Predictions of a model fitted to DFT for real and hypothetical materials (not first-principles results):

Calculations on wurtz-stannite Ag₂CdS₄Si with ML-HSEsol yield a bandgap calculated with spin–orbit coupling (SOC) of 2.22 eV.